Surrogate-model predictions

Formula & Method & Remark & Result \\
\hline
TaB2(10-11) (P6/mmm)/InVO4(010) (Cmcm) & estimated r2SCAN+rVV10 & this method failed a lab check: work of separation & ideal work of separation (W_sep) 1.05 J m-2 \\
Im-3m Nb(100) on Fm-3m Li3Sb(111) & estimated r2SCAN+rVV10 & this method failed a lab check: work of separation & ideal work of separation (W_sep) 1.4 J m-2 \\
TbZn(110) (Pm-3m)/NbAs(103) (I4_1md) & estimated r2SCAN+rVV10 & - & ideal work of separation (W_sep) 2.52 J m-2 \\
NiSi(001) (Pnma)/Ti2InN(10-10) (P6_3/mmc) & estimated r2SCAN+rVV10 & - & ideal work of separation (W_sep) 2.18 J m-2 \\
YB4(100) (P4/mbm)/Ta2GaC(0001) (P6_3/mmc) & estimated r2SCAN+rVV10 & - & ideal work of separation (W_sep) 3.09 J m-2 \\
RuO2(101) (P4_2/mnm)/TaNi2(110) (I4/mmm) & estimated r2SCAN+rVV10 & - & ideal work of separation (W_sep) 3.66 J m-2 \\
Er2O2Se(0001) (P-3m1)/KLaO2(0001) (R-3m) & estimated r2SCAN+rVV10 & - & ideal work of separation (W_sep) 0.32 J m-2 \\
CdF2(110) (Fm-3m)/Li2Te(110) (Fm-3m) & estimated r2SCAN+rVV10 & - & ideal work of separation (W_sep) 1.15 J m-2 \\
CaAg(010) (Cmcm)/Na2Se(111) (Fm-3m) & estimated r2SCAN+rVV10 & this method failed a lab check: work of separation & ideal work of separation (W_sep) 0.57 J m-2 \\
C2/c ZrMo2O8(20-1) on Fm-3m Xe(111) & estimated r2SCAN+rVV10 & - & ideal work of separation (W_sep) 0.15 J m-2 \\
CaGeN2(001) (I-42d)/CaCN2(01-12) (R-3m) & estimated r2SCAN+rVV10 & - & ideal work of separation (W_sep) 1.08 J m-2 \\
TmMg(100) (Pm-3m)/SrHfO3(101) (Pnma) & estimated r2SCAN+rVV10 & this method failed a lab check: work of separation & ideal work of separation (W_sep) 2.16 J m-2 \\
C2/m Sr2Ru3O10(100) on Fm-3m Rb2S(111) & estimated r2SCAN+rVV10 & this method failed a lab check: work of separation & ideal work of separation (W_sep) 0.56 J m-2 \\
Zr2Si(101) (I4/mcm)/TiSe(10-10) (P6_3/mmc) & estimated r2SCAN+rVV10 & - & ideal work of separation (W_sep) 1.76 J m-2 \\
SrBi2Ta2O9(100) (Cmc2_1)/SrSb2O6(10-12) (P-31m) & estimated r2SCAN+rVV10 & - & ideal work of separation (W_sep) 1.73 J m-2 \\
HfH2(101) (I4/mmm)/Rb2S5(001) (P2_12_12_1) & estimated r2SCAN+rVV10 & this method failed a lab check: work of separation & ideal work of separation (W_sep) 1.7 J m-2 \\
BiOCl(001) covered by Al(001) & estimated r2SCAN+rVV10 & this method failed a lab check: a work of adhesion's change between two substrates & separation work 0.28 J m-2 \\
Ca(111) (Fm-3m)/IrO2(101) (P4_2/mnm) & estimated r2SCAN+rVV10 & - & ideal work of separation (W_sep) 4.1 J m-2 \\
Mo3Ge(111) (Pm-3n)/LaPb3(111) (Pm-3m) & estimated r2SCAN+rVV10 & - & ideal work of separation (W_sep) 2.57 J m-2 \\
I4/mcm TiSb2(101) on P63/mmc InGaO3(10-12) & estimated r2SCAN+rVV10 & this method failed a lab check: work of separation & ideal work of separation (W_sep) 1.67 J m-2 \\
F-43m InP(100) on P21/c NdSe2(100) & estimated r2SCAN+rVV10 & - & ideal work of separation (W_sep) 0.85 J m-2 \\
Rh(100) (Fm-3m)/PtS(101) (P4_2/mmc) & estimated r2SCAN+rVV10 & this method failed a lab check: work of separation & ideal work of separation (W_sep) 2.78 J m-2 \\
ScAl3(110) (Pm-3m)/LaPd3(110) (Pm-3m) & estimated r2SCAN+rVV10 & - & ideal work of separation (W_sep) 3.88 J m-2 \\
Bi2O2Se(101) (I4/mmm)/ZnS(10-10) (P6_3mc) & estimated r2SCAN+rVV10 & - & ideal work of separation (W_sep) 0.62 J m-2 \\